Task: estimate the ML-r2SCAN result for InAlP2(001) with a VIr overlayer.
Answer: interface energy E_int 0.8 J/m2

Q: What does ML-r2SCAN give for CdS(000-1) with a LaPt2 overlayer?
A: The interface energy E_int is -0.5 J/m2.

Task: estimate the ML-r2SCAN result for BAs(001) with a Pt3In overlayer.
Answer: interface energy E_int 0.4 J/m2

Q: What does ML-r2SCAN give for ReB2 on InAlAs2(001)?
A: The interface energy E_int is 2.7 J/m2.

Q: What does ML-r2SCAN give for 4H-SiC(0001) with a Ni3B overlayer?
A: The interface energy E_int is 1.5 J/m2.

Q: What does ML-r2SCAN give for GaN(10-10) with a HfSi overlayer?
A: The interface energy E_int is 1.0 J/m2.

Task: estimate the ML-r2SCAN result for AlGaN2(0001) with a Mo3Ge overlayer.
Answer: interface energy E_int 1.9 J/m2

Q: What does ML-r2SCAN give for AlAs(110) with an Er3Si5 overlayer?
A: The interface energy E_int is 0.1 J/m2.

Task: estimate the ML-r2SCAN result for FePt on SiGe(110).
Answer: interface energy E_int 0.2 J/m2

Q: What does ML-r2SCAN give for CdS(0001) with a LaRh2 overlayer?
A: The interface energy E_int is -1.0 J/m2.

Task: estimate the ML-r2SCAN result for Si(100) with a La2Sb overlayer, with Er segregated at the interface.
Answer: interface energy E_int -0.3 J/m2

Q: What does ML-r2SCAN give for GaN(10-10) with a V2AlC overlayer?
A: The interface energy E_int is 0.8 J/m2.

Task: estimate the ML-r2SCAN result for Si(100) with a ScZn12 overlayer.
Answer: interface energy E_int 0.9 J/m2

Task: estimate the ML-r2SCAN result for Si(110) with an IrGa overlayer.
Answer: interface energy E_int -0.2 J/m2

Task: estimate the ML-r2SCAN result for IrSn2 on Si(111), with segregated Te.
Answer: interface energy E_int 0.6 J/m2

Q: What does ML-r2SCAN give for N-terminated diamond(111) with a ZrNi2Si2 overlayer?
A: The interface energy E_int is 4.6 J/m2.